## Ir₃Si (Fm3̄m), one iridium and one silicon atom with their lattice sites swapped, charge: 0
ML-r2SCAN meta-GGA results
energy to exchange two nearby atoms: 1.47 eV